Approximate values from a learned model for known or invented materials.

Q: What does ML-r2SCAN give for the (100) surface of FeAuTe4 (space group C2/m)?
A: The surface energy σ is 0.22 J/m2.

Q: What does ML-r2SCAN give for CuZn2V2O8 (space group P-1, No. 2)?
A: The B0 is 95 GPa.

Task: estimate the ML-r²SCANh result for CaAg2GeSe4 (space group I222) (remark: without LO-TO splitting).
Answer: highest Γ-point phonon frequency 285 cm⁻¹

Task: estimate the ML-r²SCAN+rVV10 result for NbTe2 (20-1) with a RbHoO2 (10-11) overlayer (remark: this method failed a lab check).
Answer: interfacial work of separation 0.38 J/m2